Learned estimates of DFT results for real and hypothetical materials

HfTh$_{3}$Ru$_{4}$ [R-3m]
functional: ML-DFT (r2SCAN)
interband ε2 (0.5 eV): 40.9

SrWMoGe$_{2}$ [I-4m2]
functional: ML-DFT (r2SCAN)
interband ε2 (0.5 eV): 27.7

LaCo$_{3}$Ge$_{2}$ [P6/mmm]
functional: ML-DFT (r2SCAN)
resistivity times mean free path: 20.3 ×10⁻¹⁶ Ω m²

Ba$_{2}$YAsO$_{6}$ [I4/m]
functional: ML-DFT (r2SCAN)
vibrational free energy (298 K): 25 meV/atom